ML estimates for known or invented materials

According to ML-r²SCAN, a neutral Sn-site vacancy in Mg-Rh-Sn compound Mg3RhSn (Cmcm, no. 63) (at the Sn-rich extreme) has an E_form of 1.90 eV.

At the ML-r2SCAN+rVV10 level, glassy Ge33Te14Se7S46 (remark: a learned potential made the glass) shows a mass density ρ_m of 3.53 g/cc.

At the ML-r2SCAN+rVV10 level, glassy (Y2O3)0.376(Sc2O3)0.248(ZrO2)0.291(La2O3)0.085 (remark: a learned potential made the glass) shows a Young's modulus of 119 GPa.

At the ML-r2SCAN0 level, the lithium neptunium oxide Li3NpO4 (I4/mmm, no. 139) shows a predicted energy band gap of 3.96 eV.